ScAl₃C₃ (0001) (P6₃/mmc)/Nb₂O₅ (001) (C2/c), fit 2; ML-r2SCAN+rVV10 with HSE06 band edges; barrier height for holes going from ScAl₃C₃ to Nb₂O₅ 3.96 eV
orthorhombic Sr₂Ag in No. 62; ML-r²SCAN; plasma frequency 2.63 eV
Zr3In on O-terminated diamond(111); ML-r2SCAN with HSE06 band edges (remark: this method failed a lab check); Ec − EF at the interface 3.75 eV
rhombohedral Rb₉Na₃Li₁₂Mg₂S₁₄ in No. 148; ML-r2SCAN+rVV10; bulk modulus B0 31.6 GPa
IrGa2 in I41/amd, (118) surface; ML-r²SCAN; workfunction 4.51 eV
cubic Al₂Ni₃PdAuS in No. 221; ML-r²SCAN; bulk modulus B0 155 GPa
trigonal CaAcPuO₆ in No. 163; ML-r²SCAN; hole effective mass 3.3 m_e
film of BN (110) (F4̄3m) on BaTiO₃ (210) (P4mm); ML-r2SCAN+rVV10 (remark: this method failed a lab check); work of separation 1.44 J/m^2
Rh6Hg9ZnTe2 in P-4m2; ML-r2SCAN+rVV10; predicted energy gap 0.00 eV
cubic Ca in No. 229, isolated Ru solute atom; ML-r²SCAN; solution enthalpy referenced to the pure solute element 0.87 eV
monoclinic Na₂YScS₄ in No. 10, Y–Sc antisite pair, charge: 0; ML-r2SCAN+rVV10; formation energy of a pair of neighbouring anti-site defects -0.06 eV
tetragonal BiCdO₂At in No. 99, (101) surface; ML-r2SCAN+D4; E_surf 0.46 J/m^2
orthorhombic Cu₂Rh₂O₅ in No. 33; ML-r²SCAN; hole effective mass 5.3 m_e
tetragonal Cu₁₀Co₂As₄S₁₃ in No. 121; ML-r²SCAN; hole effective mass 0.89 m_e
melt-quenched amorphous As₅₂In₂₂Se₂₆; ML-r2SCAN+rVV10 (remark: a learned potential made the glass); density 5.33 g/cm³
MgTaIr2 in I4/mmm; ML-PBEsol; predicted energy gap 0.00 eV